In0.25Ga0.75As/In0.8125Al0.0625Ga0.125P on InP(001) | ML-HSE06 + SOC (remark: this method failed a lab check) | valence band lineup (In₀.₂₅Ga₀.₇₅As measured from In₀.₈₁₂₅Al₀.₀₆₂₅Ga₀.₁₂₅P) 0.50 eV
SiGe (Ge fraction 0.90625)/GaAs heterojunction on AlAs₀.₂₅P₀.₇₅(110) | ML-HSE06 + SOC (remark: this method failed a lab check) | valence band lineup (Si₀.₀₉₃₇₅Ge₀.₉₀₆₂₅ measured from GaAs) 0.55 eV
Al₀.₄₃₇₅In₀.₅₆₂₅As₀.₄₃₇₅Sb₀.₅₆₂₅/In₀.₃₁₂₅Ga₀.₆₈₇₅As₀.₈₁₂₅P₀.₁₈₇₅ heterojunction on ZnS(110) | ML-HSE06 + SOC (remark: this method failed a lab check) | valence band lineup (Al₀.₄₃₇₅In₀.₅₆₂₅As₀.₄₃₇₅Sb₀.₅₆₂₅ measured from In₀.₃₁₂₅Ga₀.₆₈₇₅As₀.₈₁₂₅P₀.₁₈₇₅) 0.72 eV
InAlP (In fraction 0.5625)/AlAsSb (Sb fraction 0.4375) heterojunction on InAs(001) | ML-HSE06 + SOC (remark: this method failed a lab check) | valence band lineup (In₀.₅₆₂₅Al₀.₄₃₇₅P measured from AlAs₀.₅₆₂₅Sb₀.₄₃₇₅) -0.34 eV
CdSe/In₀.₇₅Ga₀.₂₅As₀.₅P₀.₅ heterojunction on ZnTe(001) | ML-HSE06 + SOC (remark: this method failed a lab check) | valence band lineup (CdSe measured from In₀.₇₅Ga₀.₂₅As₀.₅P₀.₅) -0.70 eV
In0.125Al0.875P/In0.3125Ga0.6875P on InAs(001) | ML-HSE06 + SOC (remark: this method failed a lab check) | valence band lineup (In₀.₁₂₅Al₀.₈₇₅P measured from In₀.₃₁₂₅Ga₀.₆₈₇₅P) -0.35 eV
In₀.₅Ga₀.₅As₀.₈₇₅Sb₀.₁₂₅/AlGaSb (Al fraction 0.25) heterojunction on In₀.₂₅Al₀.₇₅Sb(001) | ML-HSE06 + SOC (remark: this method failed a lab check) | valence band lineup (In₀.₅Ga₀.₅As₀.₈₇₅Sb₀.₁₂₅ measured from Al₀.₂₅Ga₀.₇₅Sb) -0.13 eV
Ag₀.₉₆₈₇₅Sn₀.₀₃₁₂₅/SiGe (Ge fraction 0.75) heterojunction on Si(001) | ML-HSE06 + SOC (remark: this method failed a lab check) | valence band lineup (Ag₀.₉₆₈₇₅Sn₀.₀₃₁₂₅ measured from Si₀.₂₅Ge₀.₇₅) -0.34 eV
InAs0.875P0.125/Al0.9375Ga0.0625As on In0.25Al0.75As(001) | ML-HSE06 + SOC (remark: this method failed a lab check) | valence band lineup (InAs₀.₈₇₅P₀.₁₂₅ measured from Al₀.₉₃₇₅Ga₀.₀₆₂₅As) 0.62 eV
ZnSTe (Te fraction 0.375)/In₀.₁₈₇₅Al₀.₈₁₂₅As₀.₅Sb₀.₅ heterojunction on GaAs(001) | ML-HSE06 + SOC (remark: this method failed a lab check) | valence band lineup (ZnS₀.₆₂₅Te₀.₃₇₅ measured from In₀.₁₈₇₅Al₀.₈₁₂₅As₀.₅Sb₀.₅) -0.90 eV
GaAsSb (Sb fraction 0.25)/InAlAs (In fraction 0.4375) heterojunction on GaAs(001) | ML-HSE06 + SOC (remark: this method failed a lab check) | valence band lineup (GaAs₀.₇₅Sb₀.₂₅ measured from In₀.₄₃₇₅Al₀.₅₆₂₅As) 0.55 eV
HgZnS (Hg fraction 0.5)/ZnSe heterojunction on InP(001) | ML-HSE06 + SOC (remark: this method failed a lab check) | valence band lineup (Hg₀.₅Zn₀.₅S measured from ZnSe) -0.21 eV
InGaN (In fraction 0.125)/AlGaN (Al fraction 0.5) heterojunction on In₀.₁₂₅Ga₀.₈₇₅N(101̄0) | ML-HSE06 + SOC (remark: this method failed a lab check) | valence band lineup (In₀.₁₂₅Ga₀.₈₇₅N measured from Al₀.₅Ga₀.₅N) 0.30 eV
GeSn (Sn fraction 0.03125)/SiGe (Ge fraction 0.21875) heterojunction on Si(001) | ML-HSE06 + SOC (remark: this method failed a lab check) | valence band lineup (Ge₀.₉₆₈₇₅Sn₀.₀₃₁₂₅ measured from Si₀.₇₈₁₂₅Ge₀.₂₁₈₇₅) 0.91 eV
InGaSb (In fraction 0.4375)/In₀.₅Al₀.₅As₀.₅Sb₀.₅ heterojunction on InP(001) | ML-HSE06 + SOC (remark: this method failed a lab check) | valence band lineup (In₀.₄₃₇₅Ga₀.₅₆₂₅Sb measured from In₀.₅Al₀.₅As₀.₅Sb₀.₅) 0.71 eV
In₀.₅Al₀.₃₁₂₅Ga₀.₁₈₇₅As/GaAsSb (Sb fraction 0.1875) heterojunction on InP(001) | ML-HSE06 + SOC (remark: this method failed a lab check) | valence band lineup (In₀.₅Al₀.₃₁₂₅Ga₀.₁₈₇₅As measured from GaAs₀.₈₁₂₅Sb₀.₁₈₇₅) -0.45 eV
InAlAs (In fraction 0.375)/AlGaSb (Al fraction 0.1875) heterojunction on GaSb(001) | ML-HSE06 + SOC (remark: this method failed a lab check) | valence band lineup (In₀.₃₇₅Al₀.₆₂₅As measured from Al₀.₁₈₇₅Ga₀.₈₁₂₅Sb) -0.64 eV
GaAs/In₀.₃₇₅Ga₀.₆₂₅As₀.₆₂₅P₀.₃₇₅ heterojunction on GaAs(001) | ML-HSE06 + SOC (remark: this method failed a lab check) | valence band lineup (GaAs measured from In₀.₃₇₅Ga₀.₆₂₅As₀.₆₂₅P₀.₃₇₅) 0.06 eV
In₀.₁₂₅Al₀.₇₅Ga₀.₁₂₅As/Ge heterojunction on In₀.₅Al₀.₅P(001) | ML-HSE06 + SOC (remark: this method failed a lab check) | valence band lineup (In₀.₁₂₅Al₀.₇₅Ga₀.₁₂₅As measured from Ge) -1.00 eV
InAlAs (In fraction 0.8125)/AlGaAs (Al fraction 0.375) heterojunction on InP(001) | ML-HSE06 + SOC (remark: this method failed a lab check) | valence band lineup (In₀.₈₁₂₅Al₀.₁₈₇₅As measured from Al₀.₃₇₅Ga₀.₆₂₅As) 0.02 eV
GaAsSb (Sb fraction 0.5)/AlAsSb (Sb fraction 0.5) heterojunction on GaAs(001) | ML-HSE06 + SOC (remark: this method failed a lab check) | valence band lineup (GaAs₀.₅Sb₀.₅ measured from AlAs₀.₅Sb₀.₅) 0.46 eV
MgSe/In₀.₁₈₇₅Ga₀.₈₁₂₅As₀.₆₂₅Sb₀.₃₇₅ heterojunction on Ge(110) | ML-HSE06 + SOC (remark: this method failed a lab check) | valence band lineup (MgSe measured from In₀.₁₈₇₅Ga₀.₈₁₂₅As₀.₆₂₅Sb₀.₃₇₅) -2.35 eV
In₀.₃₇₅Ga₀.₆₂₅As₀.₃₇₅Sb₀.₆₂₅/AlGaSb (Al fraction 0.0625) heterojunction on GaSb(001) | ML-HSE06 + SOC (remark: this method failed a lab check) | valence band lineup (In₀.₃₇₅Ga₀.₆₂₅As₀.₃₇₅Sb₀.₆₂₅ measured from Al₀.₀₆₂₅Ga₀.₉₃₇₅Sb) -0.11 eV
GaAsP (P fraction 0.625)/In₀.₀₆₂₅Al₀.₄₃₇₅Ga₀.₅As heterojunction on In₀.₅Al₀.₅As₀.₀₆₂₅P₀.₉₃₇₅(001) | ML-HSE06 + SOC (remark: this method failed a lab check) | valence band lineup (GaAs₀.₃₇₅P₀.₆₂₅ measured from In₀.₀₆₂₅Al₀.₄₃₇₅Ga₀.₅As) 0.10 eV
InGaP (In fraction 0.6875)/In₀.₃₁₂₅Al₀.₆₈₇₅As₀.₁₂₅P₀.₈₇₅ heterojunction on GaAs(110) | ML-HSE06 + SOC (remark: this method failed a lab check) | valence band lineup (In₀.₆₈₇₅Ga₀.₃₁₂₅P measured from In₀.₃₁₂₅Al₀.₆₈₇₅As₀.₁₂₅P₀.₈₇₅) 0.37 eV
Ge/AlGaAs (Al fraction 0.125) heterojunction on GaAs(001) | ML-HSE06 + SOC (remark: this method failed a lab check) | valence band lineup (Ge measured from Al₀.₁₂₅Ga₀.₈₇₅As) 0.65 eV
InAlAs (In fraction 0.25)/AlGaAs (Al fraction 0.4375) heterojunction on GaAs(110) | ML-HSE06 + SOC (remark: this method failed a lab check) | valence band lineup (In₀.₂₅Al₀.₇₅As measured from Al₀.₄₃₇₅Ga₀.₅₆₂₅As) -0.04 eV
In0.1875Al0.8125As0.6875P0.3125/GaAs0.5Sb0.5 on InP(001) | ML-HSE06 + SOC (remark: this method failed a lab check) | valence band lineup (In₀.₁₈₇₅Al₀.₈₁₂₅As₀.₆₈₇₅P₀.₃₁₂₅ measured from GaAs₀.₅Sb₀.₅) -0.81 eV
In0.5625Al0.4375As/GaAs0.625Sb0.375 on GaAs(001) | ML-HSE06 + SOC (remark: this method failed a lab check) | valence band lineup (In₀.₅₆₂₅Al₀.₄₃₇₅As measured from GaAs₀.₆₂₅Sb₀.₃₇₅) -0.60 eV
CdS0.5Se0.5/In0.4375Al0.5625As on In0.875Ga0.125As(110) | ML-HSE06 + SOC (remark: this method failed a lab check) | valence band lineup (CdS₀.₅Se₀.₅ measured from In₀.₄₃₇₅Al₀.₅₆₂₅As) -0.92 eV
InGaP (In fraction 0.5)/InGaP (In fraction 0.25) heterojunction on In₀.₃₇₅Ga₀.₆₂₅As(001) | ML-HSE06 + SOC (remark: this method failed a lab check) | valence band lineup (In₀.₅Ga₀.₅P measured from In₀.₂₅Ga₀.₇₅P) -0.12 eV
Al₀.₃₇₅Ga₀.₆₂₅As₀.₈₁₂₅P₀.₁₈₇₅/AlAsP (P fraction 0.0625) heterojunction on GaAs(001) | ML-HSE06 + SOC (remark: this method failed a lab check) | valence band lineup (Al₀.₃₇₅Ga₀.₆₂₅As₀.₈₁₂₅P₀.₁₈₇₅ measured from AlAs₀.₉₃₇₅P₀.₀₆₂₅) 0.34 eV